Throughout this document, values are a machine-learned model's estimates of what the named functional would produce, not calculations or measurements. Some random noise has been added.

Note that the surrogate r2SCAN+rVV10 separation energy per unit area (after relaxation, impurity kept on the side that minimizes the energy) for Ir(001) on rhenium trioxide-type ReO3(110) with F at a dose of 1.2e15 cm^-2 trapped beneath the film (remark: this method has passed no lab check, and failed one on pairs that react) is 1.1 J/m².
For reference, the surrogate HSE06 binding energy (separated minus paired, all defects neutral) for Cu2O (Pn-3m) containing substitutional As on the O site and the Cr-on-Cu substitution as nearest neighbours is about 1.5 eV.
Modelling an extra N atom between lattice sites at the plane of contact between LaGe (relaxed from COD 7222537) and Ge(001) (remark: an idealized interface) with surrogate r2SCAN, one finds that the segregation energy per dopant atom is about -3.8 eV.
Density functional theory with surrogate HSE06 puts the pair binding energy for an extra H atom between lattice sites with a single O interstitial as its nearest neighbour in ZnO (P63mc) (remark: all defects neutral) at about 2.5 eV.
In surrogate HSE06, the total binding energy (energy released on assembling the neutral cluster from isolated neutral defects) associated with a vacancy decorated with one S and three Se on adjacent substitutional sites in silicon is 10.9 eV.
Estimated binding energy (neutral pair relative to its separate neutral parts, positive if bound) for a defect pair in zinc-blende CdTe with the V_Te defect next to a single Cu atom replacing Cd (surrogate HSE06): 1.5 eV.
Surrogate r2SCAN | the Pb (fcc)/SiGe(001) interface with an interstitial Nb atom (remark: an idealized interface) | dopant segregation energy (best interface site relative to the semiconductor interior, negative if the interface is preferred) | about -0.7 eV
Within the surrogate HSE06 approximation, the neutral-state binding energy for Cl at a site normally held by Ge and the Pd_i defect in adjacent positions in the germanium lattice takes the value 1.96 eV.
Property: energy of segregation (dopant at the optimal interface site minus dopant in the semiconductor); system: an extra vanadium atom between lattice sites where Yb3Ge5 meets Si(111) (remark: an idealized interface); surrogate r2SCAN value: -0.2 eV.
